Estimates from a network trained on simulations for known or invented materials (not simulated directly).

Crystal & Space group & System & Method & Remark & Result \\
\hline
amorphous SiO$_2$/HfO$_2$ with a mixed-oxide dipole layer (50% Dy, 50% Ho) & - & - & ML-r2SCAN & a learned potential made the glass; this method failed a lab check; the HfO2 is largely crystalline & threshold voltage shift -0.36 V \\
F$_8$Li$_2$NbSr & #82 & - & ML-HSE06 & - & predicted VBM–CBM gap 2.8 eV \\
Cr$_5$Ru$_7$(011) surface & #12 & - & ML-r2SCAN & - & energy of nitrogen adsorption with the regularized-restored SCAN (r²SCAN) functional -1.7 eV \\
CoMn$_2$TiV$_2$ & #55 & - & ML-r2SCAN & - & plasma frequency ω$_p$ 3.4 eV \\
CsF$_6$HgK & #14 & - & ML-r2SCAN & without LO-TO splitting & top zone-centre optical mode 513 cm^-1 \\
Rh(111) on W2B(101) (CuAl2 structure) & - & - & ML-r2SCAN+rVV10 & this method failed a lab check & ideal work of separation 5.5 J m⁻² \\
CdSb$_2$Zr & #59 & - & ML-r2SCAN & - & shear modulus 37 GPa \\
GaLaPtSi$_2$ & #1 & - & ML-r2SCAN & - & predicted VBM–CBM gap 0.0 eV \\
CoLiN$_2$Sr$_2$ & #136 & - & ML-r2SCAN & without LO-TO splitting & top zone-centre optical mode 705 cm^-1 \\
AgInSe$_2$ (101)/t-ZrO$_2$ (001) & - & - & ML-r2SCAN+rVV10 with HSE06 band edges & - & valence-band edge of AgInSe$_2$ above that of ZrO$_2$ 3.2 eV \\
a-Si-Y-Ta-Ti-O (cation ratio Si:Y:Ta:Ti = 77:15:5:3) & - & - & an ML model of a learned potential & - & volumetric mass density 2.9 g/cc \\
Ag$_2$O$_6$SbV & #2 & vacancy on the O sublattice, growth conditions giving the lowest defect formation energy & ML-r2SCAN with HSE06 band edges & further charges may be stable & defect formation energy with E$_F$ halfway between the VBM and CBM 1.4 eV \\
InGa3Sb4 & R-3c & (10-14) surface & ML-r2SCAN & - & surface energy γ 0.5 J m⁻² \\
ZnSc2SnN4 & I-42m & (102) surface & ML-r2SCAN & - & IP 4.3 eV \\
AsCaGa$_2$P & #107 & - & ML-r2SCAN & - & shear modulus 31 GPa \\
Fe(110) on ZrO2(110) (polar orthorhombic hafnia structure) & - & - & ML-r2SCAN+rVV10 with HSE06 band edges & - & n-type SBH 1.8 eV \\